Estimated by a model fitted to DFT

When a nearest-neighbor pair of a K_i interstitial and substitutional tin on the titanium sublattice in anatase TiO2 is calculated with ML-HSE06, the binding energy (positive if they attract) (Sn_Ti(0) + K_i(+1) → Sn_Ti–K_i(+1)) is 0.03 eV.

When an extra, interstitial K atom next to a N_i interstitial in 4H-SiC is calculated with estimated HSE06, the fixed-charge binding energy (q = +1) is 0.57 eV.

We ran ML-estimated HSE06 on the Ga interstitial in the first coordination shell of Sn on the Ga sublattice in monoclinic Ga2O3 and found that its binding energy (positive if they attract) (between neutral defects) is -0.23 eV.

We ran ML-estimated HSE06 on the Li-on-In substitution immediately neighbouring substitutional S on the As site in In0.5Ga0.5As, with In and Ga in alternate (001) planes (the real alloy is mostly random) and found that its complex binding energy with E_F at the valence band's top is 0.75 eV.

We ran surrogate HSE06 on one As atom in place of a host Zn atom paired with Zr substituting for In at nearest-neighbour distance in crystalline InGaZnO4, with Ga and Zn ordered in rows and found that its binding energy associated with As_Zn(+1) + Zr_In(+1) → As_Zn–Zr_In(+2) is -0.15 eV.

When the Be_Hf-Y_Hf pair in m-HfO2 is calculated with estimated HSE06, the binding energy (attraction positive) for Be_Hf(-2) + Y_Hf(-1) → Be_Hf–Y_Hf(-3) is -0.08 eV.

We ran surrogate HSE06 on the Al_Ge-Te_Ge pair in germanium and found that its binding energy (positive if they attract) (Al_Ge(-1) + Te_Ge(+2) → Al_Ge–Te_Ge(+1)) is 0.84 eV.

We ran ML-HSE06 on La replacing a Ga atom paired with an O_i interstitial in ZB GaAs and found that its binding energy at E_F = the valence band's top is 0.29 eV.

When the Li-on-Zr substitution adjacent to the Y-on-Zr substitution in Hf0.5Zr0.5O2 in hafnia's polar orthorhombic form, with Hf and Zr in alternate (001) planes is calculated with ML-estimated HSE06, the energy lowering upon pairing, Li_Zr(0) + Y_Zr(0) → Li_Zr–Y_Zr(0) is 1.13 eV.

When the Be_i-Li_i complex in MgO in Fm-3m is calculated with ML-HSE06, the energy gain upon Be_i(0) + Li_i(+1) → Be_i–Li_i(+1) is 0.39 eV.

We ran surrogate HSE06 on the I_Te-La_Cd pair in zinc-blende CdTe and found that its energy lowering upon pairing, I_Te(+1) + La_Cd(+1) + 2 e⁻ → I_Te–La_Cd(0) is 0 eV.

When a nearest-neighbor pair of a potassium atom at an interstitial site and titanium at a zirconium site in monoclinic ZrO2 is calculated with ML-HSE06, the binding energy (attraction positive) for Ti_Zr(-2) + K_i(+1) → Ti_Zr–K_i(-1) is 0.98 eV.

When the Br_O substitutional defect immediately neighbouring one Sn atom in place of a host Si atom in α-quartz SiO2 is calculated with ML-predicted HSE06, the binding energy of the +1 complex is 0.44 eV.

We ran ML-HSE06 on a Mg atom occupying a W site next to the W vacancy in bulk 2H-WSe2 and found that its charge-conserving binding energy for Mg_W(-2) + v_W(-1) → Mg_W–v_W(-3) is 0.71 eV.

We ran surrogate HSE06 on the Ca_Sn-Na_i complex in rutile SnO2 and found that its binding energy associated with Ca_Sn(-1) + Na_i(+1) → Ca_Sn–Na_i(0) is 0.84 eV.

When interstitial C next to interstitial F in zinc-blende SiGe in F-43m (an ordered alloy) is calculated with estimated HSE06, the pair binding energy at total charge 0 is 1.25 eV.

We ran ML-predicted HSE06 on the first-neighbour pair formed by the Zn_i defect and Ti at a site normally held by Zn in wurtzite ZnO in P63mc and found that its binding energy at E_F = the conduction band's bottom is -0.06 eV.

We ran ML-HSE06 on a defect pair of an interstitial vanadium atom and an interstitial Cl atom in diamond cubic silicon in Fd-3m, no. 227 and found that its binding energy (positive if they attract) (Cl_i(0) + vanadium_i(0) → Cl_i–vanadium_i(0)) is 1.41 eV.

We ran surrogate HSE06 on the Mg-on-Ga substitution immediately neighbouring Re occupying one Ga site in zinc-blende GaP in F-43m and found that its binding energy with the Fermi level at the conduction band's bottom is -0.27 eV.

When a nearest-neighbor pair of a selenium atom occupying a nitrogen site and boron on the aluminum site in wurtzite AlN in P63mc is calculated with estimated HSE06, the Fermi-level-dependent binding energy at mid-gap is 1.16 eV.

When a complex of beryllium at an aluminum site and substitutional cadmium on the aluminum sublattice in α-Al2O3 is calculated with ML-HSE06, the stabilization energy of the pair in Be_Al(+1) + Cd_Al(0) → Be_Al–Cd_Al(+1) is 0.7 eV.

When Al occupying one Mo site immediately neighbouring F occupying one S site in 2H-MoS2 in P63/mmc is calculated with ML-HSE06, the energy released by the reaction Al_Mo(-2) + F_S(0) → Al_Mo–F_S(-2) is 1.71 eV.

When the N_C-Ti_C complex in diamond is calculated with ML-estimated HSE06, the binding energy (positive if they attract) (N_C(+1) + Ti_C(0) → N_C–Ti_C(+1)) is 1.88 eV.

We ran ML-predicted HSE06 on a nearest-neighbor pair of an In_Y substitution and a Ge_Y substitution in cubic Y2O3 in Ia-3 and found that its fixed-charge binding energy (q = -3) is 0.28 eV.